A fitted model's guesses for real and hypothetical materials (not calculations).

monoclinic Cd5Zn (space group No. 14) by ML-DFT (r2SCAN) => intraband plasma energy at the r2SCAN level 7.52 eV
non-crystalline Sn11Ge24Se65 (at.%) by ML-r2SCAN+rVV10 (remark: a learned potential made the glass) => formation energy per atom (E_form) -0.23 eV atom⁻¹
non-crystalline Si5As19Te65Se11 (at.%) by ML-r2SCAN+D3 (remark: a learned potential made the glass) => estimated energy gap excluding band tails 1.05 eV
TaGe2 on Ga2AsP(001) by ML-r2SCAN with HSE06 band edges (remark: this method failed a lab check) => electron barrier height 1.08 eV
interface of InSb0.0625As0.9375 with InP on a (001) InP substrate by ML-HSE06+SOC (remark: this method failed a lab check) => valence band step from InP to InAs0.9375Sb0.0625 0.69 eV
cubic double perovskite UZnBa2O6(110) by ML-RPBE => ΔE_H (RPBE) -0.52 eV
orthorhombic BiSn3TiSbAs3(100) (space group No. 70) by ML-DFT (r2SCAN) => surface energy γ 0.34 J m⁻²
LaMnSbO6 (space group Pna21) by ML-DFT (r2SCAN) (remark: without LO-TO splitting) => top zone-centre optical mode 749 1/cm
orthorhombic HfGeTe4 (space group No. 36), Si-for-Hf substitution by ML-r2SCAN with HSE06 band edges (remark: further charges may be stable) => (+/0) level relative to the valence band maximum 0.01 eV
orthorhombic Ga2Ti9Ta2Hf9(001) (space group No. 62) by ML-DFT (r2SCAN) => surface energy γ 1.94 J m⁻²
R-3c GaF3(10-14) on P42/mnm SnO2(100) by ML-r2SCAN+rVV10 with HSE06 band edges => valence band step from SnO2 to GaF3 -2.34 eV
interface of SrHf0.75Zr0.25O3 with LaY0.5Ga0.5O3 on a (001) SrTiO3 substrate by an ML model of a dielectric-dependent hybrid+SOC (remark: this method failed a lab check) => valence band step from LaGa0.5Y0.5O3 to SrZr0.25Hf0.75O3 -0.35 eV
triclinic Ti4Si2H6O9 (space group No. 2) by ML-DFT (r2SCAN) => electronic part of the relative permittivity at the r²SCAN level 4.87
orthorhombic BiBa2BAs2O8(010) (space group No. 19) by an ML model of the study of adsorption in HSE06+D4 (starting from r2SCAN's structures) => F adsorption energy (HSE06+D4) 0.62 eV
Ba3Sr3Ca2Nb4O18 (space group Cc) by ML-DFT (r2SCAN) => hole effective mass 7.3 m_e
CaY2Cl8 (space group Immm) by ML-hybrid DFT (HSE06) => estimated energy gap 5.16 eV
orthorhombic NiY4La2Ge6B (space group No. 64) by ML-DFT (r2SCAN) => shear modulus 52 GPa
tetragonal Rh3NbTi2(001) (space group No. 123) by ML-DFT (r2SCAN) => work function φ 3.67 eV
monoclinic Al3SrBSe7(10-5) (space group No. 4) by ML-DFT (r2SCAN) => valence band maximum below the vacuum level 5.64 eV
Ca2Hf3MnN7 (space group P4/m) by ML-DFT (r2SCAN) (remark: without LO-TO splitting) => top zone-centre optical mode 789 1/cm
C9H9ClO3 (space group P21) by ML-hybrid DFT (HSE06) => estimated energy gap 4.36 eV
tetragonal Cu4Mo3KB8Te16 (space group No. 82) by ML-HSEsol => estimated energy gap 0.48 eV
SrVO3 on GaN(000-1) by ML-r2SCAN with HSE06 band edges (remark: this method failed a lab check) => electron barrier height 2.44 eV
amorphous Hf2Nb2O9/monolayer WSe2 gate stack by ML-r2SCAN with hybrid band edges (remark: a learned potential made the glass; this method failed a lab check) => conduction band discontinuity (Hf2Nb2O9 minus WSe2) 0.14 eV
monoclinic HgAl2BaFr2O6 (space group No. 15) by ML-HSE06, on the structure from r2SCANh => optical dielectric constant ε_∞ calculated with HSE06 3.11
monoclinic Ga3ScYCs2Se7 (space group No. 14), In-for-Y substitution by ML-hybrid DFT (HSE06) (remark: further charges may be stable) => (+/0) level relative to the valence band maximum 0.40 eV
orthorhombic Ni2Mn3O8 (space group No. 64) by ML-hybrid DFT (HSE06) => estimated energy gap 2.71 eV
non-crystalline Hf55Ge10Te35 (at.%) by ML-DFT (r2SCAN) (remark: a learned potential made the glass) => static dielectric constant 19.0
cubic iridium (space group No. 225), dilute solid solution of rhodium by ML-DFT (r2SCAN) => E_sol relative to the pure solute element -0.09 eV
Zr(0001) on LiYF4(101) (scheelite structure) by ML-r2SCAN+rVV10 with HSE06 band edges => electron barrier height 3.09 eV
NaBr(100)/SrBi2Ta2O9(100) interface by ML-r2SCAN+rVV10 with HSE06 band edges => valence band step from SrBi2Ta2O9 to NaBr 0.40 eV
Nb2PtSe6 (space group C2/m) by ML-r2SCAN+rVV10 => formation energy from the elements -0.79 eV atom⁻¹